calcium magnesium ruthenium hydride CaMg₂RuH₈ (P3̄m1, No. 164) by ML-DFT-r2SCAN -> hole effective mass mh* 1.90 m_0
intermetallic Er₅AlInAg (P1, No. 1) by ML-DFT-r2SCAN (remark: 4f levels left out) -> predicted bandgap 0.00 eV
Li2TlAl (F-43m), (100) surface by ML-DFT-r2SCAN -> E_surf 0.67 J/m²
intermetallic WNi₄Rh(111) surface (F4̄3m, No. 216) by ML-RPBE -> Ead of S using RPBE -2.10 eV
monoclinic HfSe₃(101̄)/cubic ZnTe(100) by ML-r2SCAN+rVV10 with HSE06 band edges -> valence band offset Ev(HfSe₃) − Ev(ZnTe) -0.05 eV
As₃H₈IN₆O₅ (P2₁/c, No. 14) by ML-r2SCAN+rVV10 -> electron effective mass m* 0.94 m_0
amorphous As60Zr40 oxide by ML-r2SCAN+rVV10 (remark: a learned potential made the glass) -> Young's modulus E 68 GPa
foordite SnNb₂O₆(100) deposited on hexagonal GaN(112̄0) by ML-r2SCAN+rVV10 (remark: this method failed a lab check) -> work of separation (WoS) 0.82 J/m²
KNb6Se8 (P-3), (10-11) surface by ML-RPBE -> E_surf 0.47 J/m²
VMg2 (Cmce) by ML-DFT-r2SCAN -> shear elastic modulus 34.2 GPa
calcium silver nitride Ca₂AgN (Cmcm, No. 63) by ML-DFT-r2SCAN -> predicted bandgap 0.00 eV
indium vanadium selenide InV₆Se₈ (P1̄, No. 2) by ML-DFT-r2SCAN -> bulk modulus B 54 GPa
AlZr₃Ge₂Te₃(012) surface (Pmmn, No. 59) by ML-DFT-r2SCAN -> WF 4.44 eV
amorphous Si84Al16 oxide by ML-DFT-r2SCAN (remark: a learned potential made the glass) -> predicted band gap (tail states included) 5.05 eV
B3 AlSb(110) deposited on hexagonal AlN(0001)A, coincidence cell 2 by ML-r2SCAN+rVV10 (remark: this method failed a lab check) -> work of separation (WoS) 2.02 J/m²
Cu₂Sb/Si(001), with Al segregated at the interface by ML-DFT-r2SCAN -> interfacial energy γ 0.63 J/m²
Sr₄P₂Te (I4̄2d, No. 122), T = 300 K by ML-r2SCAN+rVV10 -> kL (no isotope scattering) 1.54 W/m·K
YTlAg₃Sb₃SeS₇ (P6₃mc, No. 186), T = 300 K by ML-r2SCAN+rVV10 -> kL (no isotope scattering) 0.41 W/m·K
non-crystalline boron sodium silicon oxide (Na/(B+Na+Si) = 0.29, Si/(B+Na+Si) = 0.2) by ML-r2SCAN with HSE06's shift (remark: a learned potential made the glass; this method failed a lab check) -> predicted optical band gap (Tauc) 6.71 eV
NbCF(001) surface (C2/m, No. 12) by ML-DFT-r2SCAN -> WF 5.68 eV
SrScIO₆(0001) surface (P3̄1c, No. 163) by ML-DFT-r2SCAN -> ionization potential (IP) 5.02 eV
ZrSc₆TiIr₄Au₄ (Pca2₁, No. 29) by ML-DFT-r2SCAN -> shear elastic modulus 45.0 GPa
magnesium zinc selenide MgZnSe₂ (Pmn2₁, No. 31), Pr-on-Zn substitution (PrZn) by ML-DFT-HSE06 (remark: further charges may be stable; 4f levels left out) -> ε(+1/0) − Ev 2.94 eV
thorium tin nitride Th₃SnN (Cmcm, No. 63) by ML-DFT-r2SCAN -> electrical resistivity at 300 K 50 uOhm cm
Be₂Sn₂AsP₃ (C2, No. 5), F in an interstitial position (Fᵢ) by an ML model of the study of a defect (r2SCAN, against HSE06's band edges) (remark: further charges may be stable) -> defect formation energy E_f (EF at midgap, most favorable chemical potentials) 2.71 eV
Zr₂CN (R3̄m, No. 166) by ML-DFT-r2SCAN -> bulk modulus B 247 GPa
zirconium tantalum carbide Zr₂Ta₂C₃ (R3̄m, No. 166) by ML-DFT-r2SCAN -> bulk modulus B 242 GPa
amorphous Si92N8 at 2.439 g/cm³ by ML-DFT-r2SCAN (remark: a learned potential made the glass) -> dielectric constant κ (static) 17.4
Pb₄AsBi₃ (P3̄, No. 147) by ML-r2SCAN+rVV10 -> predicted bandgap 0.00 eV
InAlAs (50% In)/InAlAs (25% In) heterostructure on In₀.₇₅Al₀.₂₅As(001) by ML-HSE06 + SOC (remark: this method failed a lab check) -> conduction band offset Ec(In₀.₂₅Al₀.₇₅As) − Ec(In₀.₅Al₀.₅As) 0.31 eV
Ba₃SrSb₂O₉ (P6₃/m, No. 176) by ML-DFT-r2SCAN -> predicted bandgap 4.15 eV
Sc₅Pb₃/Cd₂SeTe(110) by ML-r2SCAN with HSE06 band edges (remark: this method failed a lab check) -> Schottky barrier to the conduction band -0.40 eV